Surrogate-model predictions

[ML-HSE06] SiC, As_int in the +3 charge state, 3C: energy barrier for diffusion (excluding formation) = 3.34 eV